Machine-learning estimates, not calculations

Within ML-estimated r²SCAN+rVV10, the β-Co(100)/face-centered cubic Au(100) interface is found to have a work of separation of 3.36 J/m². the β-Co(100)/β-ThCl<sub>4</sub>(100) interface was studied in ML-estimated r²SCAN+rVV10 (remark: this method failed a lab check: work of separation), where its work of separation equals 0.44 J/m². the body-centered cubic Na(111)/cubic FeRh(100) interface was studied in ML-estimated r²SCAN+rVV10, where its work of separation equals 1.83 J/m². the body-centered cubic Nb(110)/D8m V<sub>5</sub>Si<sub>3</sub>(100) interface was studied in ML-estimated r²SCAN+rVV10, where its work of separation equals 4.4 J/m². P63mc MgTe(10-10) on P42/mnm ZnF2(110) was studied in ML-estimated r²SCAN+rVV10, where its work of separation equals 0.87 J/m². Within ML-estimated r²SCAN+rVV10, the rhombohedral KSmS<sub>2</sub>(0001)/cubic CrN(100) interface is found to have a work of separation of 0.34 J/m². Within ML-estimated r²SCAN+rVV10, the A15 Nb<sub>3</sub>Te(100)/cubic ZrB<sub>12</sub>(100) interface is found to have a work of separation of 4.95 J/m². Within ML-estimated r²SCAN+rVV10, the rhombohedral RbDyO<sub>2</sub>(0001)/TiO<sub>2</sub>(100) (P4<sub>2</sub>/mnm) interface is found to have a work of separation of 0.45 J/m². the cubic ScS(100)/tetragonal AlInAs<sub>2</sub>(100) [zincblende (110)] interface was studied in ML-estimated r²SCAN+rVV10 (remark: this method failed a lab check: work of separation), where its work of separation equals 0.71 J/m². Within ML-estimated r²SCAN+rVV10, the cubic Ca(100)/cubic Ba<sub>2</sub>MgWO<sub>6</sub>(100) interface (remark: this method failed a lab check: work of separation) is found to have a work of separation of 2.48 J/m². Within ML-estimated r²SCAN+rVV10, the face-centered cubic Au(100)/tetragonal Cu<sub>2</sub>ZnGeSe<sub>4</sub>(001) interface (remark: this method failed a lab check: work of separation) is found to have a work of separation of 1.08 J/m². TiAl(101) on Sr-terminated SrZrO<sub>3</sub>(010) was studied in ML-estimated r²SCAN+rVV10 (remark: this method failed a lab check: a work of adhesion's change between two substrates), where its work of separation equals 1.09 J/m². the orthorhombic LaRh(010)/ReO3-type ScF<sub>3</sub>(110) interface was studied in ML-estimated r²SCAN+rVV10 (remark: this method failed a lab check: work of separation), where its work of separation equals 0.75 J/m². Within ML-estimated r²SCAN+rVV10, the CrB-type TaB(111)/L12 ScRh<sub>3</sub>(100) interface is found to have a work of separation of 5.58 J/m². the cubic PtAl(100)/CsCl-type YAg(100) interface was studied in ML-estimated r²SCAN+rVV10, where its work of separation equals 3.19 J/m². the triclinic HfZrO<sub>4</sub>(001) [baddeleyite (001)]/orthorhombic YAlO<sub>3</sub>(100) interface was studied in ML-estimated r²SCAN+rVV10, where its work of separation equals 2.26 J/m².